Surrogate-model predictions

| Crystal | Symmetry | System | Method | Remark | Result |
|---|---|---|---|---|---|
| 4H-carborundum | - | F at the C position paired with Pd at the Si position (F<sub>C</sub>–Pd<sub>Si</sub>) | ML-predicted HSE06 | - | association energy for F<sub>C</sub><sup>•</sup> + Pd<sub>Si</sub>′ ⇌ (F<sub>C</sub>–Pd<sub>Si</sub>)<sup>×</sup> (positive = bound) 2.64 eV |
| β-trisilicon tetranitride | - | Re at the Si position paired with Zn at the Si position (Re<sub>Si</sub>–Zn<sub>Si</sub>) | ML-HSE06 | shallow levels aren't counted | (-1/-2) CTL above the VBM 4.06 eV |
| Si (elemental silicon) | - | substitutional S impurity paired with interstitial F (S<sub>Si</sub>–F<sub>i</sub>) | estimated HSE06 | - | association energy for neutral defects (positive = bound) 1.86 eV |
| AlN (aluminium nitride) | - | Hf at the Al position paired with Sn at the Al position (Hf<sub>Al</sub>–Sn<sub>Al</sub>) | ML-predicted HSE06 | - | association energy for neutral defects (positive = bound) 1.74 eV |
| sinoite (disilicon dinitride oxide) | - | S at the O position paired with interstitial F (S<sub>O</sub>–F<sub>i</sub>) | surrogate HSE06 | - | association energy for S<sub>O</sub><sup>×</sup> + F<sub>i</sub>′′′ ⇌ (S<sub>O</sub>–F<sub>i</sub>)′′′ (positive = bound) 1.25 eV |
| alpha-quartz silicon dioxide | - | Ba at the Si position paired with Mg at the Si position (Ba<sub>Si</sub>–Mg<sub>Si</sub>) | ML-predicted HSE06 | - | association energy for Ba<sub>Si</sub><sup>×</sup> + Mg<sub>Si</sub>′ ⇌ (Ba<sub>Si</sub>–Mg<sub>Si</sub>)′ (positive = bound) 3.45 eV |
| zincblende boron monoarsenide | F-43m | interstitial La (La<sub>i</sub>) diffusion, q=+1 | ML-estimated r2SCAN | - | migration barrier 2.15 eV |
| wurtzite ZnO | P63mc | Ge on Zn's site next to a vacancy of Zn | ML-predicted HSE06 | - | association energy for Ge<sub>Zn</sub><sup>••</sup> + V<sub>Zn</sub>′′ ⇌ (Ge<sub>Zn</sub>–V<sub>Zn</sub>)<sup>×</sup> (positive = bound) 2.19 eV |
| diamond-cubic Ge | Fd-3m | Ga on Ge's site next to Te on Ge's site | estimated HSE06 | - | association energy for neutral defects (positive = bound) 1.58 eV |
| GaP (gallium(III) phosphide) | - | interstitial F paired with interstitial Ni (F<sub>i</sub>–Ni<sub>i</sub>) | estimated HSE06 | - | association energy for F<sub>i</sub>′ + Ni<sub>i</sub><sup>•</sup> ⇌ (F<sub>i</sub>–Ni<sub>i</sub>)<sup>×</sup> (positive = bound) 0.72 eV |
| InGaZnO4 | P2/m | Al on In's site next to Ba on In's site, an ordered alloy | estimated HSE06 | - | association energy for Al<sub>In</sub><sup>×</sup> + Ba<sub>In</sub><sup>×</sup> ⇌ (Al<sub>In</sub>–Ba<sub>In</sub>)<sup>×</sup> (positive = bound) 0.53 eV |
| GeO2 | P42/mnm | H migration by the interstitial mechanism, rutile, charge -1 | ML-estimated r2SCAN | - | migration barrier 0.68 eV |
| theta-aluminium oxide | - | Al vacancy paired with an Al vacancy (V<sub>Al</sub>–V<sub>Al</sub>) | estimated HSE06 | shallow levels aren't counted | (-3/-4) CTL above the VBM 2.63 eV |
| monoclinic hafnium dioxide | P2<sub>1</sub>/c | As at the O position paired with Y at the Hf position (As<sub>O</sub>–Y<sub>Hf</sub>) | surrogate HSE06 | - | association energy for neutral defects (positive = bound) 2.42 eV |
| monoclinic gallia | - | Mo at the Ga position paired with Zr at the Ga position (Mo<sub>Ga</sub>–Zr<sub>Ga</sub>) | estimated HSE06 | - | association energy for Mo<sub>Ga</sub><sup>••</sup> + Zr<sub>Ga</sub><sup>•</sup> ⇌ (Mo<sub>Ga</sub>–Zr<sub>Ga</sub>)<sup>•••</sup> (positive = bound) -0.67 eV |
| MgO (magnesia) | - | Zn at the Mg position paired with interstitial Ni (Zn<sub>Mg</sub>–Ni<sub>i</sub>) | ML-predicted HSE06 | - | association energy for neutral defects (positive = bound) 0.5 eV |